ML estimates (not calculations).

amorphous Hf43W38Si19 oxynitride with 45% N was studied in ML-r²SCAN with HSE06's shift (remark: a learned potential made the glass; this method failed a lab check), where its predicted Tauc gap energy E_T equals 3.21 eV.